Q: What does ML-r2SCAN+rVV10 give for amorphous In₁₀Se₃₆Te₅₄ (remark: a learned potential made the glass)?
A: The gravimetric density is 5.45 g/cm³.

Task: estimate the ML-r2SCAN+rVV10 with HSE06 band edges result for an orthorhombic Nb₃B₄(101) contact on monoclinic ScTaO₄(010), coincidence cell 3 (remark: this method failed a lab check).
Answer: n-type Schottky barrier 1.28 eV

Q: What does ML-r²SCAN give for KNaTeMoO₇ in R3, #146?
A: The low-frequency dielectric constant is 11.2.

Task: estimate the ML-r²SCAN result for Ba₂(BO₃)I in P3̄m1, #164.
Answer: hole effective mass 1.76 m_e

Q: What does ML-r²SCAN give for amorphous SiO2/HfO2 with an oxide layer of Gd, at 3.6×10¹⁴ cations/cm² (remark: a learned potential made the glass; this method failed a lab check; the HfO2 is largely crystalline)?
A: The gate threshold voltage shift is -0.446 V.

Task: estimate the ML-r²SCAN result for K₃Be₂PaO₆ in P3̄m1, #164.
Answer: hole effective mass 2.45 m_e

Task: estimate the ML-r2SCAN+rVV10 with HSE06 band edges result for a Co-for-Ni substitution (CoNi) in Cs₂Ni₃S₄ in P6₃/mmc, #194 (remark: further charges may be stable).
Answer: (0/-1) defect level above the top of the valence band 1.92 eV

Q: What does ML-r2SCAN with HSE06's shift give for amorphous Hf77Lu23 oxide (remark: a learned potential made the glass; this method failed a lab check)?
A: The estimated Tauc band gap is 5.48 eV.

Q: What does ML-r²SCAN give for Mg3Zn6Si5Ni3Sb2Pd2 in Imm2?
A: The bulk modulus is 106 GPa.

Q: What does ML-r²SCAN give for Sr₄Ti₃O₁₀ in Pna2₁, #33 (remark: without LO-TO splitting)?
A: The highest phonon wavenumber at q = 0 (without LO–TO splitting) is 803 cm⁻¹.

Q: What does ML-r2SCAN+rVV10 give for monolayer ZrS3 on Ag(100)?
A: The rigid work of separation is 0.77 J m-2.

Task: estimate the ML-r2SCAN, quasi-harmonic to first order result for SrAl2O4 in Pnma.
Answer: average linear CTE at room temperature (r2SCAN) 8.6 10⁻⁶/K

Task: estimate the ML-r²SCAN result for Ga₂AsSb(001) covered by ErBi.
Answer: specific interface energy γi 0.07 J m-2

Task: estimate the ML-r2SCAN+rVV10 result for LaBiO₃ in C2/c, #15.
Answer: E_f -2.54 eV atom⁻¹

Task: estimate the ML-r2SCAN+rVV10, with HSE06's ε∞ result for AlSnAsO₄ in P2₁/m, #11.
Answer: low-frequency dielectric constant 11.7

Task: estimate the ML-r²SCAN result for Si(001) covered by HfRh₃, with segregated Zn.
Answer: specific interface energy γi -0.67 J m-2

Q: What does ML-r²SCAN give for CoPt₃ in P4/mmm, #123 (remark: without LO-TO splitting)?
A: The highest phonon wavenumber at q = 0 (without LO–TO splitting) is 218 cm⁻¹.

Task: estimate the ML-r2SCAN+rVV10 result for Cs2AgCr3S8 in Cm.
Answer: E_f -0.88 eV atom⁻¹

Q: What does ML-r2SCAN+rVV10 give for amorphous Si₀.₅₃Ti₀.₃₉Zr₀.₀₈OxNy (N/(N+O) = 0.44) (remark: a learned potential made the glass)?
A: The formation energy per atom (E_form) is -2.27 eV atom⁻¹.

Q: What does ML-r2SCAN on a learned potential's paths give for Zn vacancy (Va_Zn) diffusion in Zr₄ZnGeC₂ in P6̄m2, #187 (path: the easiest)?
A: The diffusion barrier is 0.65 eV.

Q: What does ML-r2SCAN with HSE06 band edges give for a Mg-for-Al substitution (MgAl) in Sr₃Al₂P₄ in C2/c, #15 (in the growth regime where the defect forms most readily) (remark: further charges may be stable)?
A: The defect formation energy at mid-gap is 0.22 eV.

Task: estimate the ML model of the study of a defect (r2SCAN+rVV10, against HSE06's band edges) result for interstitial N in CaSc2Se4 in P2/m (remark: further charges may be stable).
Answer: defect formation energy for a midgap Fermi level, minimized over the allowed atomic chemical potentials 2.84 eV

Q: What does ML-r2SCAN+rVV10 give for AuInMoS₄ in Pca2₁, #29?
A: The estimated electronic band gap is 0.85 eV.

Task: estimate the ML-r2SCAN+rVV10 result for orthorhombic ZnSb(010) with a CsCl-type YbPd(110) overlayer (remark: this method failed a lab check).
Answer: ideal work of separation (W_sep) 1.68 J m-2